Values estimated by a neural network:

We ran ML-r²SCAN+rVV10 on the (100) face of cubic pyrochlore Sc2Ge2O7 and found that its surface energy is 2.1 J/m2.

When the interface between Ag(111) and SrF2(111) is calculated with ML-r²SCAN+rVV10 with HSE06 band edges, the electron barrier is 3.7 eV.

When V2Cr3W (I-4) is calculated with ML-r²SCAN, from the Fermi surface, the mean plasma frequency is 4.7 eV.

We ran an ML model of a dielectric-dependent hybrid with spin–orbit coupling on the PbSnxTi1−xO3 (x = 0.5)/PbTiO3 heterojunction, pseudomorphic on YInO3(001) (remark: this method failed a lab check) and found that its electron barrier from the first layer into the second is -0.5 eV.

When the InxGa1−xAs (x = 0.5625)/InxAl1−xP (x = 0.8125) heterojunction, pseudomorphic on InP(001) is calculated with ML-HSE06 with spin–orbit coupling (remark: this method failed a lab check), the hole barrier from the first layer into the second is 0.5 eV.

We ran ML-r²SCAN with HSE06 band edges on Er2Pt on AlSb(001) (remark: this method failed a lab check; 4f levels left out) and found that its electron barrier is 0.6 eV.

We ran ML-DFT (r2SCAN) on melt-quenched amorphous InTaGaOx (In:Ta:Ga = 63:29:8) (remark: a learned potential made the glass) and found that its static dielectric constant is 17.

When melt-quenched amorphous SiZrGaOx (Si:Zr:Ga = 41:32:27) is calculated with ML-r²SCAN with HSE06's shift (remark: a learned potential made the glass; this method failed a lab check), the estimated Tauc gap is 5.5 eV.

We ran ML-r²SCAN+rVV10 on BaSrTi2O6(110) [perovskite (100)] on top of ZnO(0001)B, fit 2 (remark: this method failed a lab check) and found that its work of separation is 2.3 J/m².

We ran ML-r²SCAN+rVV10 on ScAs(100) on top of trigonal SiO2(10-10) (remark: this method failed a lab check) and found that its work of separation is 1.8 J/m².

When BiAgTi8Sb3 (Ama2, orthorhombic) is calculated with ML-DFT (r2SCAN), the estimated band gap is 0.0 eV.

We ran ML-r²SCAN+rVV10 on melt-quenched amorphous LaSiAlHfOx (La:Si:Al:Hf = 43:26:24:7) (remark: a learned potential made the glass) and found that its density is 5.0 g/cm³.

We ran ML-DFT (r2SCAN) on the largely disordered HfIr/amorphous Al2O3 interface (remark: a learned potential made the glass) and found that its unrelaxed work of separation is 4.0 J/m².

We ran ML-DFT (r2SCAN) on RhTe (P4_2/mmc, tetragonal) and found that its estimated band gap is 0.0 eV.

When ordered Ge0.125Si0.875O2 (P3_121, trigonal) is calculated with ML-DFT (r2SCAN), the mean linear thermal expansion at 300 K is 7 ppm/K.

We ran ML-DFT (r2SCAN) on the (0001) face of Ga3CdY2Ge (P-3m1, trigonal) and found that its surface energy is 0.7 J/m2.